Machine-learning estimates, not calculations

With ML-HSE06, we obtain for Ga occupying one Al site adjacent to an extra Cl atom between lattice sites in α-Al2O3 (R-3c) (remark: shallow levels aren't counted) a position of the +1/0 level above the VBM of 3.22 eV.